# Learned estimates of DFT results for real and hypothetical materials

CaAl₂O₄-II, Si dopant on an Al site, growth conditions giving the lowest defect formation energy by ML-r2SCAN with HSE06 band edges (remark: further charges may be stable) → formation energy with Fermi level at valence band top (charge +1) -3.9 eV